Machine-learning estimates, not calculations

We ran surrogate HSE06 on the 1NN complex of one Si atom in place of a host Hf atom with substitutional B on the Hf site in o-HfO2 (space group Pca21) (remark: shallow levels aren't counted) and found that its distance of the +3/+2 level below the conduction band is 5.71 eV.